Machine-learning estimates, not calculations

We ran estimated r²SCAN+rVV10 on a Ni(111) coating on Zr-terminated SrZrO3(101) (orthorhombic perovskite type) (remark: this method failed a lab check: a work of adhesion's change between two substrates) and found that its work of separation is 1.6 J/m².
We ran estimated r²SCAN+rVV10 on LaB6(111) (Pm-3m)/LaYO3(110) (Pnma) (remark: this method failed a lab check: work of separation) and found that its work of separation is 1.53 J/m².
When a Be(0001) coating on Al-terminated Ti2AlN(0001) (211 MAX type) is calculated with estimated r²SCAN+rVV10 (remark: this method has passed no lab check, and failed one on pairs that react), the work of separation is 2.52 J/m².
When Fd-3m LaMg2(111) on Fm-3m Pd(100) is calculated with estimated r²SCAN+rVV10, the work of separation is 4.1 J/m².
We ran estimated r²SCAN+rVV10 on TaNi3(100) (Pmmn)/YGe(010) (Cmcm) and found that its work of separation is 3.3 J/m².
We ran estimated r²SCAN+rVV10 on P-3m1 Ti2O(01-11) on P-4m2 AlInP2(001) [zincblende (100)] (remark: this method failed a lab check: work of separation) and found that its work of separation is 2.13 J/m².
We ran estimated r²SCAN+rVV10 on TiN(001) on Sb2O3(100) (valentinite structure) (remark: this method failed a lab check: a work of adhesion's change between two substrates) and found that its work of separation is 0.43 J/m².
We ran estimated r²SCAN+rVV10 on NbB(010) (Cmcm)/Si2CN4(100) (Aea2) (remark: this method failed a lab check: work of separation) and found that its work of separation is 2.55 J/m².
When Pt3Si(10-1) (C2/m)/WS2(0001) (P6_3/mmc) is calculated with estimated r²SCAN+rVV10 (remark: this method failed a lab check: work of separation), the work of separation is 0.59 J/m².
We ran estimated r²SCAN+rVV10 on an Au(111) coating on LaPO4(001) (monazite type) (remark: this method failed a lab check: a work of adhesion's change between two substrates) and found that its work of separation is 0.57 J/m².
We ran estimated r²SCAN+rVV10 on LaCd(111) (Pm-3m)/V(110) (Im-3m) and found that its work of separation is 2.64 J/m².
We ran estimated r²SCAN+rVV10 on Rb2TeCl6(110) (Fm-3m)/Sr2NI(0001) (R-3m) and found that its work of separation is 0.38 J/m².
When P4/mmm FePt(101) on Fm-3m HfO2(111) is calculated with estimated r²SCAN+rVV10 (remark: this method failed a lab check: work of separation), the work of separation is 1.02 J/m².
When YPd3(111) (Pm-3m)/LaGaO3(110) (Pnma) is calculated with estimated r²SCAN+rVV10 (remark: this method failed a lab check: work of separation), the work of separation is 1.68 J/m².
When I4/mmm Y2BiO2(101) on Immm Nb3B4(001) is calculated with estimated r²SCAN+rVV10, the work of separation is 1.89 J/m².
When Pd(111) on ZrN(110) (rock salt structure) is calculated with estimated r²SCAN+rVV10 (remark: this method has passed no lab check, and failed one on pairs that react), the work of separation is 3.82 J/m².